Cd0.25Zn0.75O/Al0.5625Ga0.4375N on GaN(10−10) by ML-HSE06 with spin–orbit coupling (remark: this method failed a lab check) => conduction band discontinuity ΔEc (positive if higher in Al₀.₅₆₂₅Ga₀.₄₃₇₅N) 1.42 eV
InGaP (In fraction 0.9375)/InAsP (P fraction 0.8125) heterojunction, pseudomorphic on GaAs(001) by ML-HSE06 with spin–orbit coupling (remark: this method failed a lab check) => conduction band discontinuity ΔEc (positive if higher in InAs₀.₁₈₇₅P₀.₈₁₂₅) -0.08 eV
ZnMgSe (Zn fraction 0.5625)/AlAsP (P fraction 0.75) heterojunction, pseudomorphic on GaAs(110) by ML-HSE06 with spin–orbit coupling (remark: this method failed a lab check) => conduction band discontinuity ΔEc (positive if higher in AlAs₀.₂₅P₀.₇₅) -0.19 eV
ZnTe/In0.3125Al0.6875As0.3125Sb0.6875 on GaSb(110) by ML-HSE06 with spin–orbit coupling (remark: this method failed a lab check) => conduction band discontinuity ΔEc (positive if higher in In₀.₃₁₂₅Al₀.₆₈₇₅As₀.₃₁₂₅Sb₀.₆₈₇₅) -0.27 eV
In0.5Al0.375Ga0.125P/GaAs0.625P0.375 on GaAs(001) by ML-HSE06 with spin–orbit coupling (remark: this method failed a lab check) => conduction band discontinuity ΔEc (positive if higher in GaAs₀.₆₂₅P₀.₃₇₅) 0.00 eV
GaAsSb (Sb fraction 0.5)/In₀.₆₂₅Ga₀.₃₇₅As₀.₆₂₅P₀.₃₇₅ heterojunction, pseudomorphic on In₀.₈₁₂₅Ga₀.₁₈₇₅P(001) by ML-HSE06 with spin–orbit coupling (remark: this method failed a lab check) => conduction band discontinuity ΔEc (positive if higher in In₀.₆₂₅Ga₀.₃₇₅As₀.₆₂₅P₀.₃₇₅) -0.40 eV
InGaSb (In fraction 0.5)/In₀.₄₃₇₅Al₀.₃₇₅Ga₀.₁₈₇₅Sb heterojunction, pseudomorphic on In₀.₇₅Al₀.₂₅As(001) by ML-HSE06 with spin–orbit coupling (remark: this method failed a lab check) => conduction band discontinuity ΔEc (positive if higher in In₀.₄₃₇₅Al₀.₃₇₅Ga₀.₁₈₇₅Sb) 0.25 eV
CdS₀.₂₅Se₀.₄₃₇₅Te₀.₃₁₂₅/In₀.₁₂₅Al₀.₅Ga₀.₃₇₅Sb heterojunction, pseudomorphic on GaSb(110) by ML-HSE06 with spin–orbit coupling (remark: this method failed a lab check) => conduction band discontinuity ΔEc (positive if higher in In₀.₁₂₅Al₀.₅Ga₀.₃₇₅Sb) 0.98 eV
InAlP (In fraction 0.75)/InGaAs (In fraction 0.625) heterojunction, pseudomorphic on InP(001) by ML-HSE06 with spin–orbit coupling (remark: this method failed a lab check) => conduction band discontinuity ΔEc (positive if higher in In₀.₆₂₅Ga₀.₃₇₅As) -0.72 eV
In₀.₄₃₇₅Al₀.₅₆₂₅As₀.₈₇₅P₀.₁₂₅/In₀.₀₆₂₅Al₀.₆₈₇₅Ga₀.₂₅As₀.₅₆₂₅Sb₀.₄₃₇₅ heterojunction, pseudomorphic on InP(001) by ML-HSE06 with spin–orbit coupling (remark: this method failed a lab check) => conduction band discontinuity ΔEc (positive if higher in In₀.₀₆₂₅Al₀.₆₈₇₅Ga₀.₂₅As₀.₅₆₂₅Sb₀.₄₃₇₅) 0.37 eV
AlGaAs (Al fraction 0.3125)/InP heterojunction, pseudomorphic on GaAs(001) by ML-HSE06 with spin–orbit coupling (remark: this method failed a lab check) => conduction band discontinuity ΔEc (positive if higher in InP) -0.40 eV
GaSb/In₀.₇₅Al₀.₂₅As₀.₃₇₅P₀.₆₂₅ heterojunction, pseudomorphic on GaSb(001) by ML-HSE06 with spin–orbit coupling (remark: this method failed a lab check) => conduction band discontinuity ΔEc (positive if higher in In₀.₇₅Al₀.₂₅As₀.₃₇₅P₀.₆₂₅) -0.32 eV
In0.0625Ga0.9375As/Al0.5Ga0.5As0.4375P0.5625 on In0.3125Ga0.6875As(001) by ML-HSE06 with spin–orbit coupling (remark: this method failed a lab check) => conduction band discontinuity ΔEc (positive if higher in Al₀.₅Ga₀.₅As₀.₄₃₇₅P₀.₅₆₂₅) 0.28 eV
AlGaSb (Al fraction 0.875)/InAlAs (In fraction 0.5) heterojunction, pseudomorphic on In₀.₅₆₂₅Al₀.₄₃₇₅P(001) by ML-HSE06 with spin–orbit coupling (remark: this method failed a lab check) => conduction band discontinuity ΔEc (positive if higher in In₀.₅Al₀.₅As) 0.01 eV
Si₀.₂₅Ge₀.₇₁₈₇₅Sn₀.₀₃₁₂₅/HgZnSe (Hg fraction 0.125) heterojunction, pseudomorphic on Si₀.₅Ge₀.₅(001) by ML-HSE06 with spin–orbit coupling (remark: this method failed a lab check) => conduction band discontinuity ΔEc (positive if higher in Hg₀.₁₂₅Zn₀.₈₇₅Se) -0.21 eV
AlGaN (Al fraction 0.6875)/InAlN (In fraction 0.125) heterojunction, pseudomorphic on AlN(0001) by ML-HSE06 with spin–orbit coupling (remark: this method failed a lab check) => conduction band discontinuity ΔEc (positive if higher in In₀.₁₂₅Al₀.₈₇₅N) -0.33 eV